Estimated by a model fitted to DFT

Crystal	Space group	Case	Method	E_B (neutral) [eV]
wurtzite GaN	P63mc	extra Ga atom between lattice sites as a nearest neighbour of the Fe-on-Ga substitution	ML-HSE06	2.39